* ordered YTm3Mg2.5Zn7.5S16 in C2/c, No. 15: ML-DFT (r2SCAN) modulus of elasticity 88 GPa
* Li4Cr5F30 in P-1: ML-PBE0 FM stabilisation energy against the most favourable competing order 0 meV per magnetic atom
* Fe2Ni7Cu2B8 in I-4m2, No. 119: ML-DFT (r2SCAN) FM stabilisation energy against the most favourable competing order -20 meV per magnetic atom
* MnAg2 in Fd-3m: ML-DFT (r2SCAN) spin polarization of the current 39 %
* LiPdZn2 in P21/m: ML-DFT (r2SCAN) dip reflectance 40 %
* Zr6TeS5 in C2/m, No. 12: ML-DFT (r2SCAN) solar-weighted absorptance of an optically thick sample 37 %
* Al0.8125Ga0.1875Sb/Al0.875Ga0.125Sb on GaSb(110): ML-HSE06 with spin–orbit coupling predicted Eg(Al0.8125Ga0.1875Sb) 1.4 eV
* Sc3AsSe3 in P63/m, No. 176: ML-r²SCAN+rVV10 ε2 at 1.5 eV excluding the intraband (Drude) term 5.1